Estimated by a model fitted to DFT

ML-r2SCAN+rVV10 run on SnTe(100) covered by ZrTe(11-20) (remark: this method failed a lab check: work of separation) finished: W_sep = 1.2 J m⁻²
ML-r2SCAN+rVV10 run on HoTl(110) covered by LaCd(111) finished: W_sep = 1.84 J m⁻²
ML-r2SCAN+rVV10 run on Sc(0001) bonded to WSi2(101) (remark: this method has passed no lab check, and failed one on pairs that react) finished: W_sep = 3.93 J m⁻²
ML-r2SCAN+rVV10 run on Ni2In3(01-11) covered by TiSi2(001) [Fddd] finished: W_sep = 2.26 J m⁻²
ML-r2SCAN+rVV10 run on RuAl(110) covered by Cu(100) finished: W_sep = 3.99 J m⁻²
ML-r2SCAN+rVV10 run on CdP2(100) covered by CaMg2As2(0001) finished: W_sep = 0.79 J m⁻²
ML-r2SCAN+rVV10 run on La(001) bonded to LiYF4(112) (remark: this method failed a lab check: a work of adhesion's change between two substrates) finished: W_sep = 0.62 J m⁻²
ML-r2SCAN+rVV10 run on HoS(100) covered by Zr5Al3C(10-10) finished: W_sep = 1.59 J m⁻²
ML-r2SCAN+rVV10 run on DyCl3(001) covered by Y4C5(100) (remark: this method failed a lab check: work of separation) finished: W_sep = 1.17 J m⁻²
ML-r2SCAN+rVV10 run on Ba3SnO(111) covered by Cd(0001) finished: W_sep = 1.33 J m⁻²
ML-r2SCAN+rVV10 run on Ni3Se2(10-11) covered by SrMg(110) finished: W_sep = 1.7 J m⁻²
ML-r2SCAN+rVV10 run on Pbcn W2C(111) on Cmmm CdUO4(010) (remark: this method failed a lab check: work of separation) finished: W_sep = 2.47 J m⁻²
ML-r2SCAN+rVV10 run on FeB(210) covered by Au(100) finished: W_sep = 2.57 J m⁻²
ML-r2SCAN+rVV10 run on SrS(100) covered by NbAs(101) (remark: this method failed a lab check: work of separation) finished: W_sep = 0.63 J m⁻²
ML-r2SCAN+rVV10 run on P4/mmm MnAl(001) on P63/m Si3N4(10-10) (remark: this method failed a lab check: work of separation) finished: W_sep = 3.15 J m⁻²
ML-r2SCAN+rVV10 run on MgTe(11-20) covered by LaCd(100) (remark: this method failed a lab check: work of separation) finished: W_sep = 1.26 J m⁻²
ML-r2SCAN+rVV10 run on YInO3(10-10) covered by bcc W(100) (remark: this method failed a lab check: work of separation) finished: W_sep = 2.97 J m⁻²
ML-r2SCAN+rVV10 run on P-6m2 MoP(10-10) on P4/mmm MnPt(110) finished: W_sep = 3.12 J m⁻²
ML-r2SCAN+rVV10 run on R-3m RbYS2(11-20) on P63/m AcCl3(10-10) finished: W_sep = 0.47 J m⁻²
ML-r2SCAN+rVV10 run on DyNiSb(110) covered by RbCaF3(110) finished: W_sep = 1.28 J m⁻²
ML-r2SCAN+rVV10 run on P-4m2 AlInP2(001) [zincblende (100)] on P4/nmm PrOBr(001) finished: W_sep = 0.44 J m⁻²
ML-r2SCAN+rVV10 run on Cr3C2(001) covered by TaSb2(20-1) finished: W_sep = 2.65 J m⁻²
ML-r2SCAN+rVV10 run on KLaTe2(10-14) covered by V3S(110) (remark: this method failed a lab check: work of separation) finished: W_sep = 0.92 J m⁻²
ML-r2SCAN+rVV10 run on MgAg(100) covered by PtCoO2(11-20) finished: W_sep = 2.98 J m⁻²